Q: What does ML-r2SCAN with HSE06 band edges give for a MgCu2/InAlAs2 (001) Schottky contact (remark: this method failed a lab check)?
A: The electron Schottky barrier is 0.39 eV.

Q: What does ML-r2SCAN with HSE06 band edges give for a HfNi2Si2/AlGaAs2 (110) Schottky contact (remark: this method failed a lab check)?
A: The electron Schottky barrier is 0.87 eV.

Q: What does ML-r2SCAN with HSE06 band edges give for a Na/c-BN (110) Schottky contact (remark: this method failed a lab check)?
A: The electron Schottky barrier is 1.32 eV.

Task: estimate the ML-r2SCAN with HSE06 band edges result for a Ti3Rh5/AlAs (001) Schottky contact (remark: this method failed a lab check).
Answer: electron Schottky barrier 0.89 eV